Surrogate-model predictions

compound & theory & work of separation [J/m²] \\
\hline
TiB (101)/Sm (0001) stack & ML-r²SCAN+rVV10 & 3.09 \\
Cmcm Fe3Al2Si4(001) on C2 Ni5Ge3(110) & ML-r²SCAN+rVV10 & 3.65 \\